Estimates from a network trained on simulations for possibly hypothetical materials

formula; space group; case; functional; remark; result
Ca1 Ga1 In1 Mg1; F4̄3m; neutral V_Ca defect, Ca-rich; ML-r2SCAN; -; E_form 1.36 eV
Cd3 Mg2 O4 Se1; I4̄m2; V_Se defect; ML-DD-RSH-CAM; further charges may be stable; E(0/−) - E_VBM 2.58 eV
Ba1 Ga4 O7; Pmn2₁; Hᵢ defect, in the growth that favours it most; ML-r2SCAN with HSE06 band edges; further charges may be stable; formation energy with the Fermi level at midgap -0.10 eV
amorphous gallium-germanium-silicon-selenium (11 at.% Ga, 21 at.% Ge, 10 at.% Si and 58 at.% Se); -; -; ML-r2SCAN+D3; a learned potential made the glass; estimated energy gap excluding band tails 1.87 eV
La₂O₂S (0001) on YVO₄ (100); -; -; ML-r2SCAN+rVV10 with HSE06 band edges; -; VBO (La₂O₂S − YVO₄) 2.05 eV
Fe1 S1; P4₂/m; Fe–S exchange defect, charge: 0; ML-r2SCAN; -; energy cost of swapping two nearby atoms 5.96 eV
As4 Ge3 Ir4 K4 Pt4 Si1; C2; (010) slab; ML-RPBE; -; DFT-RPBE CH₃ adsorption energy 0.91 eV
Ba1 Cu3 Se3; C2/m; (113) slab; ML-RPBE; -; DFT (RPBE) adsorption energy for S* 0.23 eV
Tl2HfO3; Pnma; Tl migration by the vacancy mechanism, charge: 2, path: the easiest; ML-HSE06 on a learned potential's paths; -; activation barrier for hopping 0.52 eV
Co5GaIr4; P4/mmm; -; ML-r2SCAN; without LO-TO splitting; highest phonon wavenumber at q = 0 (without LO–TO splitting) 269 cm^-1
Ba3CdNb2O9; P-3c1; -; ML-r2SCAN; -; formation energy per atom -2.97 eV per atom
glaserite-type Rb₃LuV₂O₈; -; -; ML-HSE06; -; high-frequency dielectric constant ε∞ 3.04
Al1 B2 Ca2; Cmmm; (130) slab; ML-r2SCAN; -; work function φ 2.95 eV
Mg3BeZn13Hg11Se12S16; P21/c; -; ML-DD-RSH-CAM with spin-orbit coupling; -; estimated E_gap 2.03 eV
a-Al₂O₃ covered by AuCo; -; -; ML-r2SCAN; "a learned potential made the glass; this method failed a lab check"; effective workfunction Φ_eff 4.82 eV
amorphous Si69Ge23Mg8 oxide; -; -; ML-r2SCAN with HSE06's shift; "a learned potential made the glass; this method failed a lab check"; estimated optical gap E_opt from Tauc extrapolation 5.66 eV
Li2HgGeO4; I-42m; -; ML-r2SCAN; without LO-TO splitting; highest phonon wavenumber at q = 0 (without LO–TO splitting) 717 cm^-1
Sr7Lu7BiO19; R3; -; ML-PBEsol+U; -; static relative permittivity 20.4
S4 V35; C2/m; -; ML-r2SCAN; -; bulk modulus B 174 GPa
a-HfO₂ covered by crystalline Hf₃TiN₄; -; -; ML-r2SCAN; "a learned potential made the glass; this method failed a lab check"; effective workfunction Φ_eff 3.51 eV
Cd3In4S9; C2; (20-3) surface; ML-r2SCAN+rVV10; -; surface energy γ 0.65 J/m2
amorphous hafnium-antimony-tellurium (38 at.% Hf, 40 at.% Sb and 22 at.% Te); -; -; ML-r2SCAN+rVV10; a learned potential made the glass; ΔEf -0.39 eV per atom
Al1 Ge1 Te3; R3̄; -; ML-r2SCAN+rVV10; -; average lattice thermal conductivity κL at room temperature without isotope scattering (Boltzmann transport equation, r2SCAN) 4.0 W/mK
O48 Pb16 Pd1 Sr7 U8; I4/m; -; ML-r2SCAN; -; formation energy per atom -2.46 eV per atom